Properties predicted by machine learning (not first-principles results).

CsAlTi6N8 (Fm-3m) by ML-DFT-r2SCAN → E_form -1.61 eV/atom
HfTi4Co8Si2F12 (I4/m), (120) surface by ML-DFT-r2SCAN → work function Φ 4.12 eV